Compound	Space group	System	Theory	Remark	Transition level above valence band (+1/0) [eV]
LaV<sub>2</sub>O<sub>6</sub>(IO<sub>3</sub>)	Pbcm, #57	Ni<sub>V</sub> defect	ML-HSE	further charges may be stable	1.23
ScTaO<sub>4</sub> (scandium orthotantalate)	Pnc2, #30	Te<sub>O</sub> defect	ML-r2SCAN with HSE06 band edges	further charges may be stable	2.61
ZnSe<sub>2</sub> (zinc diselenide)	Pnnm, #58	V<sub>Zn</sub> defect	ML-r2SCAN with HSE06 band edges	further charges may be stable	0.01
BiF3	P-3c1	interstitial Bi	ML-r2SCAN with HSE06 band edges	further charges may be stable	4.97
potassium sodium phosphide (K<sub>2</sub>NaP)	R3m, #160	P<sub>i</sub> defect	ML-r2SCAN with HSE06 band edges	further charges may be stable	0.63
SrSiO3	Pm-3m	F on O's site	ML-HSE	further charges may be stable	4.83
Y<sub>2</sub>Hf<sub>2</sub>O<sub>5</sub>Se<sub>2</sub>	I4/mmm, #139	Cl<sub>Se</sub> defect	ML-HSE	further charges may be stable	3.05
AgAuO2	P21/c	Ni on Ag's site	ML-HSE	further charges may be stable	0.94
BaPtTeO<sub>6</sub>	P312, #149	V<sub>Pt</sub> defect	ML-HSE	further charges may be stable	0.87
C<sub>7</sub>H<sub>7</sub>Br<sub>2</sub>N	P2<sub>1</sub>/c, #14	N<sub>H</sub> defect	ML-HSE	further charges may be stable	0.33
Ga3O4	P42/mbc	C on O's site	ML-r2SCAN with HSE06 band edges	further charges may be stable	1.35
titanium tin oxide (TiSn<sub>2</sub>O<sub>4</sub>)	P4<sub>2</sub>/mbc, #135	In<sub>Sn</sub> defect	ML-DD-RSH-CAM	further charges may be stable	0.96
potassium gold tin sulfide (K<sub>2</sub>Au<sub>2</sub>SnS<sub>4</sub>)	P-1, #2	N<sub>S</sub> defect	ML-DD-RSH-CAM	further charges may be stable	0.53
plutonium titanium sulfide (Pu<sub>2</sub>TiS<sub>6</sub>)	C2/m, #12	H<sub>i</sub> defect	ML-HSE	further charges may be stable	0.96
Dy<sub>2</sub>O<sub>3</sub> (dysprosium(III) oxide)	C2/m, #12	Eu<sub>Dy</sub> defect	ML-DD-RSH-CAM	further charges may be stable; 4f levels left out	1.22
Y2O2S	P-3m1	Zr on Y's site	ML-HSE	further charges may be stable	3.69